# Neural-network predictions

We ran ML-HSE06 + spin-orbit coupling on In0.5625Ga0.4375P/Zn0.375Cd0.625S on Ge(110) (remark: this method failed a lab check) and found that its E_v(In0.5625Ga0.4375P) - E_v(Zn0.375Cd0.625S) is 1.02 eV. We ran ML-HSE06 + spin-orbit coupling on the In0.0625Al0.0625Ga0.875Sb–In0.5Ga0.5Sb heterointerface (substrate: In0.25Al0.75Sb(001)) (remark: this method failed a lab check) and found that its E_v(In0.0625Al0.0625Ga0.875Sb) - E_v(In0.5Ga0.5Sb) is 0.00 eV. When the Al0.5625Ga0.4375As–ZnS0.4375Se0.5625 heterointerface (substrate: GaAs(110)) is calculated with ML-HSE06 + spin-orbit coupling (remark: this method failed a lab check), the E_v(Al0.5625Ga0.4375As) - E_v(ZnS0.4375Se0.5625) is 0.90 eV. We ran ML-HSE06 + spin-orbit coupling on the Mg0.1875Cd0.125Zn0.6875O–Mg0.125Cd0.25Zn0.625O heterointerface (substrate: GaN(0001)) (remark: this method failed a lab check) and found that its E_v(Mg0.1875Cd0.125Zn0.6875O) - E_v(Mg0.125Cd0.25Zn0.625O) is -0.09 eV. When the Si0.625Ge0.34375Sn0.03125–Si0.46875Ge0.53125 heterointerface (substrate: Si(110)) is calculated with ML-HSE06 + spin-orbit coupling (remark: this method failed a lab check), the E_v(Si0.625Ge0.34375Sn0.03125) - E_v(Si0.46875Ge0.53125) is -0.08 eV. We ran ML-HSE06 + spin-orbit coupling on the germanium–In0.6875Al0.3125P heterointerface (substrate: Si(001)) (remark: this method failed a lab check) and found that its E_v(Ge) - E_v(In0.6875Al0.3125P) is 1.10 eV. We ran ML-HSE06 + spin-orbit coupling on MgSe/In0.5Al0.5As0.625Sb0.375 on Zn0.25Cd0.75Se(001) (remark: this method failed a lab check) and found that its E_v(MgSe) - E_v(In0.5Al0.5As0.625Sb0.375) is -2.02 eV. We ran ML-HSE06 + spin-orbit coupling on the Hg0.125Mg0.875S–In0.0625Al0.8125Ga0.125As0.1875P0.8125 heterointerface (substrate: Ge(110)) (remark: this method failed a lab check) and found that its E_v(Hg0.125Mg0.875S) - E_v(In0.0625Al0.8125Ga0.125As0.1875P0.8125) is -1.55 eV. We ran ML-HSE06 + spin-orbit coupling on In0.6875Ga0.3125As/In0.3125Ga0.6875As0.25Sb0.75 on AlP(001) (remark: this method failed a lab check) and found that its E_v(In0.6875Ga0.3125As) - E_v(In0.3125Ga0.6875As0.25Sb0.75) is -0.81 eV. When the In0.125Al0.75Ga0.125As–GaAs0.6875Sb0.3125 heterointerface (substrate: GaAs0.8125P0.1875(001)) is calculated with ML-HSE06 + spin-orbit coupling (remark: this method failed a lab check), the E_v(In0.125Al0.75Ga0.125As) - E_v(GaAs0.6875Sb0.3125) is -0.87 eV. When the In0.75Ga0.25As–gallium arsenide heterointerface (substrate: Ge(001)) is calculated with ML-HSE06 + spin-orbit coupling (remark: this method failed a lab check), the E_v(In0.75Ga0.25As) - E_v(GaAs) is 0.26 eV. When the Zn0.375Cd0.625Se–CdS0.8125Se0.1875 heterointerface (substrate: GaSb(001)) is calculated with ML-HSE06 + spin-orbit coupling (remark: this method failed a lab check), the E_v(Zn0.375Cd0.625Se) - E_v(CdS0.8125Se0.1875) is 0.35 eV. When the In0.1875Ga0.8125As–AlAs0.5P0.5 heterointerface (substrate: Al0.9375Ga0.0625P(110)) is calculated with ML-HSE06 + spin-orbit coupling (remark: this method failed a lab check), the E_v(In0.1875Ga0.8125As) - E_v(AlAs0.5P0.5) is 1.06 eV. When the MgS0.4375Se0.4375Te0.125–In0.125Al0.8125Ga0.0625As0.6875Sb0.3125 heterointerface (substrate: GaAs(001)) is calculated with ML-HSE06 + spin-orbit coupling (remark: this method failed a lab check), the E_v(MgS0.4375Se0.4375Te0.125) - E_v(In0.125Al0.8125Ga0.0625As0.6875Sb0.3125) is -1.67 eV. When In0.875Ga0.125Sb/InSb on MgTe(110) is calculated with ML-HSE06 + spin-orbit coupling (remark: this method failed a lab check), the E_v(In0.875Ga0.125Sb) - E_v(InSb) is -0.03 eV. We ran ML-HSE06 + spin-orbit coupling on the GaAs0.0625P0.9375–silicon heterointerface (substrate: GaAs(110)) (remark: this method failed a lab check) and found that its E_v(GaAs0.0625P0.9375) - E_v(Si) is -0.17 eV. We ran ML-HSE06 + spin-orbit coupling on the In0.375Al0.25Ga0.375As0.1875Sb0.8125–In0.625Ga0.375As heterointerface (substrate: GaSb(001)) (remark: this method failed a lab check) and found that its E_v(In0.375Al0.25Ga0.375As0.1875Sb0.8125) - E_v(In0.625Ga0.375As) is 0.33 eV. We ran ML-HSE06 + spin-orbit coupling on the Cd0.125Zn0.875O–In0.125Ga0.875N heterointerface (substrate: ZnO(0001)) (remark: this method failed a lab check) and found that its E_v(Cd0.125Zn0.875O) - E_v(In0.125Ga0.875N) is 0.01 eV. We ran ML-HSE06 + spin-orbit coupling on the In0.4375Ga0.5625As–GaAs0.125Sb0.875 heterointerface (substrate: InP(001)) (remark: this method failed a lab check) and found that its E_v(In0.4375Ga0.5625As) - E_v(GaAs0.125Sb0.875) is -0.71 eV. We ran ML-HSE06 + spin-orbit coupling on the In0.25Ga0.75As0.0625P0.9375–gallium antimonide heterointerface (substrate: InP(001)) (remark: this method failed a lab check) and found that its E_v(In0.25Ga0.75As0.0625P0.9375) - E_v(GaSb) is -0.94 eV. We ran ML-HSE06 + spin-orbit coupling on the GaAs0.9375P0.0625–In0.8125Al0.1875As0.75P0.25 heterointerface (substrate: In0.1875Al0.8125As(001)) (remark: this method failed a lab check) and found that its E_v(GaAs0.9375P0.0625) - E_v(In0.8125Al0.1875As0.75P0.25) is 0.08 eV. We ran ML-HSE06 + spin-orbit coupling on the In0.125Ga0.875As0.25P0.75–In0.5Al0.5P heterointerface (substrate: GaAs0.375P0.625(001)) (remark: this method failed a lab check) and found that its E_v(In0.125Ga0.875As0.25P0.75) - E_v(In0.5Al0.5P) is 0.36 eV. We ran ML-HSE06 + spin-orbit coupling on the MgSe0.9375Te0.0625–In0.9375Ga0.0625As0.625P0.375 heterointerface (substrate: GaAs(001)) (remark: this method failed a lab check) and found that its E_v(MgSe0.9375Te0.0625) - E_v(In0.9375Ga0.0625As0.625P0.375) is -1.42 eV. When the gallium antimonide–AlP0.3125Sb0.6875 heterointerface (substrate: InAs(001)) is calculated with ML-HSE06 + spin-orbit coupling (remark: this method failed a lab check), the E_v(GaSb) - E_v(AlP0.3125Sb0.6875) is 0.57 eV.